ML-r2SCAN+rVV10 with HSE06 band edges gives a barium vacancy in orthorhombic barium copper titanium selenide (BaCuTiSe3) [Cmcm, No. 63] (remark: further charges may be stable) an acceptor ionization energy (-1/0) of 0.13 eV.
ML-r²SCAN predicts that UTi2SiS2O15 [Pna21] (at 300 K) has an isotopically pure lattice thermal conductivity of 1.13 W/m-K.
ML-r2SCAN and r2SCAN+rVV10 predicts that KLaGeSe4 [P21] has a low-frequency dielectric constant of 10.7.
ML-r2SCAN with HSE06 band edges gives Pd on Zn's site in AgZn2GaS4 [I-42m] (remark: further charges may be stable) an acceptor ionization energy (-1/0) of 1.60 eV.
ML-r2SCAN+D3 gives a-GeAsSeS (atomic ratio Ge:As:Se:S = 6:17:20:57) (remark: a learned potential made the glass) a predicted band gap Eg excluding band-tail states of 2.05 eV.
ML-r2SCAN+U gives Mo(TaO4)F [C2/m] (at 300 K) an isotopically pure lattice thermal conductivity of 9.9 W/m-K.
ML-r²SCAN predicts that the (102) face of tetragonal strontium gallium germanide (Sr5Ga2Ge) [I4/mcm, No. 140] has a surface energy of 0.58 J/m².
ML-r2SCAN+U and HSE06 predicts that triclinic chromium titanium oxide (Cr2Ti7O17) [P-1, No. 2] has an ε_inf of 5.70.
ML-HSE06 predicts that tetragonal beryllium hafnium fluoride (Be2HfF8) [P42/nmc, No. 137] has a low-frequency dielectric constant of 5.89.
ML-r2SCAN+rVV10 predicts that tetragonal P9Ti3O2 [P4/mmm, No. 123] has a bulk modulus B0 of 112 GPa.
ML-r2SCAN+rVV10 gives monoclinic cesium rhodium telluride (CsRh48Te8) [P2/m, No. 10] a modulus of elasticity in shear of 44.0 GPa.
ML-HSE06 predicts that a monoclinic LiGaAs2O7(001) slab [C2, No. 5] (from the bulk band edges) has an E_vac − E_VBM of 9.87 eV.